Estimates, from a fitted model

# ML-estimated bulk modulus [GPa]
Ba2Co(OLi)6: 75
Ba6HfO8: 84
B0.87C0.13O0.67: 78
LaMg7O12: 138
La4O: 50
Zr0.85Ce0.15O2: 162
Ca4Nd4Zn3PtO15: 138
Ti6OF5: 117